These calculated values have been blurred a little, so none is exact.

Method: approximate r²SCAN+rVV10 with HSE06 band edges; property: hole barrier; structure: a Cr₅B₃(001) (I4/mcm) contact on ZrO₂(100) (P4₂/nmc) (remark: this method failed a lab check: a barrier's change between two metals on one substrate); value: about 4.16 eV.
Method: approximate r²SCAN+rVV10 with HSE06 band edges; property: hole barrier; structure: Pnma NiGe(011) on P3121 BeF2(10-10) (remark: this method failed a lab check: a barrier's change between two metals on one substrate); value: about 7.73 eV.
Property: hole barrier; system: the AlN(101̄0)/Zn interface (remark: this method failed its lab check); approximate r²SCAN with HSE06 band edges value: about 3.0 eV.
Method: approximate r²SCAN with HSE06 band edges; property: hole barrier; structure: the In₂AsP(001)/RhIn interface (remark: this method failed its lab check); value: 1.5 eV.
Entry for the diamond(110)/In interface (remark: this method failed its lab check): approximate r²SCAN with HSE06 band edges hole barrier = about 0.84 eV.
Approximate r²SCAN+rVV10 with HSE06 band edges | P6/mmm NdGa2(10-12) on Fd-3m ZnRh2O4(100) (remark: this method failed a lab check: a barrier's change between two metals on one substrate; 4f levels left out) | hole barrier | about 1.8 eV
In approximate r²SCAN with HSE06 band edges, the hole barrier associated with the GaSb(110)/Al interface (remark: this method failed a lab check: a barrier's change between two contacts on one III–V crystal; this method failed a lab check: a barrier's change between two nitrides or other such compounds on Si or Ge) is about 0.19 eV.
In this work, the hole barrier for P63/mmc Be(0001) on F-43m GaN(110) (remark: this method failed a lab check: a barrier's change between two metals on one substrate) at the approximate r²SCAN+rVV10 with HSE06 band edges level is about 2.44 eV.
Density functional theory with approximate r²SCAN+rVV10 with HSE06 band edges puts the hole barrier for a PrHg(110) (Pm3̄m) contact on Ag₂MoO₄(110) (Fd3̄m) (remark: this method failed a lab check: a barrier's change between two metals on one substrate; 4f levels left out) at 2.64 eV.
The value we adopt for the approximate r²SCAN+rVV10 with HSE06 band edges hole barrier of an Al(111) (Fm3̄m) contact on MgSiN₂(100) (Pna2₁) (remark: this method failed a lab check: a barrier's change between two metals on one substrate) is about 2.89 eV.
Property: hole barrier; system: the β-Ga₂O₃(100)/TaRh₃ interface (remark: this method failed its lab check); approximate r²SCAN with HSE06 band edges value: about 3.43 eV.
As for the AlN(101̄0)/Ir₂Si interface (remark: this method failed its lab check), the hole barrier with approximate r²SCAN with HSE06 band edges comes out at 2.7 eV.
For the Cd₂SeTe(001)/Ir interface (remark: this method failed a lab check: a barrier's change between two contacts on one III–V crystal; this method failed a lab check: a barrier's change between two nitrides or other such compounds on Si or Ge), we find the approximate r²SCAN with HSE06 band edges hole barrier to be 0.79 eV.
For a system consisting of the Al₀.₉Nb₀.₁O₁.₆/GaN insulator-semiconductor interface (remark: a learned potential made the glass), the approximate r²SCAN with hybrid band edges hole barrier is 1.40 eV.
